Estimated by a model fitted to DFT

Ba$_{3}$GeO(010) deposited on Ba$_{4}$Sb$_{2}$O(001)
functional: estimated r2SCAN+rVV10
work of separation: 0.8 J/m²

ZrS(001) deposited on Tc(10$\bar{1}$1)
functional: estimated r2SCAN+rVV10
work of separation: 2.9 J/m²

Pm-3m TmAu(110) on Fm-3m PrH2(111)
functional: estimated r2SCAN+rVV10
work of separation: 1.5 J/m²

Pnma Nb2C(100) on Pnnm RuSb2(010)
functional: estimated r2SCAN+rVV10
remark: this method failed a lab check: work of separation
work of separation: 2.4 J/m²

Er(0001) deposited on Tm$_{2}$O$_{2}$S(0001)
functional: estimated r2SCAN+rVV10
remark: this method failed a lab check: work of separation
work of separation: 3 J/m²

Sc$_{5}$Ge$_{3}$(10$\bar{1}$0) deposited on Pt(100)
functional: estimated r2SCAN+rVV10
work of separation: 5.4 J/m²

FeAl$_{3}$Si$_{2}$(110) deposited on Ta$_{3}$B$_{2}$(110)
functional: estimated r2SCAN+rVV10
work of separation: 4.1 J/m²

Fm-3m Au(111) on C2/c SnNb2O6(100)
functional: estimated r2SCAN+rVV10
remark: this method failed a lab check: work of separation
work of separation: 0.6 J/m²